These calculated values have been blurred a little, so none is exact.

Note that the approximate HSE06 binding energy E$_{b}$ (energy released on pairing) for neutral pair from neutral constituents for In on the Ga site next to Be on the Ga site in zincblende AsGa (F$\bar{4}$3m) is 0.16 eV.
What does approximate HSE06 give for the binding energy E$_{b}$ (energy released on pairing) for (Sn$_{\mathrm{Ga}}$-V$_{\mathrm{Ga}}$)′ formed from Sn$_{\mathrm{Ga}}^{•}$ + V$_{\mathrm{Ga}}$′′ of a Ga-site vacancy next to Sn on the Ga site in wurtzite GaN (P6$_{3}$mc)? 0.84 eV.
According to approximate r2SCAN, the acceptor ionization energy (0/-1) for H in an interstitial position next to a B-site vacancy in h-BN equals 1.06 eV.
What does approximate HSE06 give for the energy change on moving from the main interface site to an interstitial site in the interface of interstitial chlorine at the interface of GaAs grown on (001)-oriented germanium (1.55 x 10^14 cm^-2) (remark: another sort of site lies lower)? about 0.02 eV.
For an O-site vacancy next to C on the Al site in corundum (Al$_{2}$O$_{3}$) (remark: C_Al–v_O can rearrange into a lower defect), the binding energy E$_{b}$ (energy released on pairing) for neutral pair from neutral constituents expected from approximate HSE06 is 1.42 eV.
Property: metastable (+3/+2) triple donor level above the valence band; system: interstitial Ga next to Al on the Ga site in wurtzite GaN (P6$_{3}$mc) (remark: Al_Ga–Ga_i(+3) has rearranged away from the named sites); approximate r2SCAN value: 1.6 eV.
The approximate HSE06 data give the (+2/0) transition level below the conduction band for Te on the As site next to S on the As site in zincblende AsGa (remark: the host may rearrange around S_As–Te_As(0)) as 0.2 eV.
What does approximate r2SCAN give for the substitutional dopant energy in the sixth silicon atomic layer from the interface, referenced to the primary interface site of an interfacial Bi_Ge or Bi_Si defect in the Ge/Si(001) heterostructure (1.69 x 10^14 cm^-2)? -0.02 eV.
Note that the approximate HSE06 E$_{seg}$ (relative to bulk Si$_{0.75}$Ge$_{0.25}$) for O as an interstitial at the interface of Si0.75Ge0.25 on Si(001) (1.69×10¹⁴ per cm²) (remark: the alloy is an ordered stand-in; a nearly equal site gives another shift) is about 0.09 eV.
Entry for sulfur occupying Ge or Si lattice sites at the interface of Si$_{0.5}$Ge$_{0.5}$ on (111)-oriented silicon (0.65 x 10^14 cm^-2) (remark: the alloy is an ordered stand-in): approximate r2SCAN energy change on moving the impurity from bulk silicon to the interface = about -0.04 eV.
